Estimates, from a fitted model

ML-estimated heat of formation [eV per atom]:
Ni<sub>2</sub>TaO -0.96
HfSiNi<sub>2</sub> (Fm-3m) -0.75
GaHSe2 (Pnma) -0.49
RbCdI<sub>3</sub> -1.13
La<sub>2</sub>Ga<sub>5</sub> -0.62
LiSr (Fd-3m) -0.02
RbPbCl<sub>3</sub> -1.63
Ga<sub>4</sub>FBrO<sub>6</sub> -2.09
Mg<sub>2</sub>V (P6<sub>2</sub>22) 0.09
HfP<sub>2</sub>S<sub>6</sub> -0.80
Li2MnS3 -1.12
BaS<sub>6</sub> -0.73
H2Se (P41212) -0.06
Re<sub>2</sub>As<sub>3</sub> (P-1) -0.18
Rb<sub>3</sub>P -0.34
PdRh<sub>3</sub> 0.00
K<sub>4</sub>CoC<sub>4</sub>O<sub>11</sub> -1.84
Ge0.05Si0.95O2 -3.08
Zr<sub>2</sub>HgSi -0.67
FeMg<sub>7</sub> 0.03
Be<sub>2</sub>N<sub>6</sub> 0.06
RbMgBr<sub>3</sub> -1.96
NbCo<sub>4</sub>Rh -0.18
Ga<sub>2</sub>Fe -0.16